Predictions of a model fitted to DFT for possibly hypothetical materials (not calculations)

## Sc₅H₄F in I4/m, tetragonal
ML-r2SCAN results
theoretical density: 3.2 g cm⁻³

## Co₅Tl₂Mn₂MgSi in I4₁/a, tetragonal
ML-r2SCAN results
theoretical density: 9 g cm⁻³